Q: What does an ML model of the study of adsorption in HSE06 (starting from r2SCAN's structures) give for the Hf19C16As4 (11-20) surface [P-3m1]?
A: The HSE06 ΔE_ads(S) is -2.46 eV.

Task: estimate the ML-RPBE result for the (103) surface of IrMn2 [I4/mmm].
Answer: CH3 adsorption energy (RPBE) 0.54 eV